These notes report only estimates from a machine-learned model of what the named methods would give, not calculations or measurements. Some random noise has been added.

With ML-DFT (r2SCAN), the interfacial segregation energy (energy at the preferred interface site, taking the semiconductor interior as zero) for In on the Si sublattice at the Si(110) face beneath a layer of Ca (remark: an idealized interface) is -1.2 eV.
At the ML-DFT (r2SCAN) level, the segregation energy (energy change on moving the dopant from inside the semiconductor to its most stable interface site) for a single Cu interstitial at the boundary between Si(001) and a film of amorphous Ba0.8La0.2O1.1 (remark: an idealized interface; a learned potential made the glass) is -0.1 eV.
For Mo2C(111) (ζ-Fe2N type) covered first with 3.1 atoms of S per square nanometre and then with Li(110) (remark: this method has passed no lab check, and failed one on pairs that react), ML-r2SCAN+rVV10 gives the relaxed separation work as about 2.2 J/m^2.
The short answer is that the ML-hybrid DFT (HSE06) pair binding energy for neutral pair from neutral constituents (> 0 is attractive) for carbon at the arsenic position paired with niobium at an interstitial site (C_As–Nb_i) in GaAs is 1.7 eV.
The E_b (positive = bound) for neutral pair from neutral constituents that ML-hybrid DFT (HSE06) assigns to a nickel–hydrogen defect pair (Ni_Ge–H_Si) in zinc-blende Si₀.₅Ge₀.₅ (F4̄3m, compositionally ordered alloy) is about 1.2 eV.
The pair binding energy (neutral defects, > 0 is attractive) obtained with ML-hybrid DFT (HSE06) for Be on Si's site next to Li on Ge's site in zinc-blende SiGe (F-43m, an ordered alloy) is 1.1 eV.
Turning to B-terminated ZrB2(0001) (aluminium diboride type) coated with La(111), with 6.4 P atoms per square nanometre at the boundary (remark: this method has passed no lab check, and failed one on pairs that react), the ML-r2SCAN+rVV10 work of separation (relaxed, with the impurity staying on whichever surface gives the lower energy) amounts to about 2.9 J/m^2.
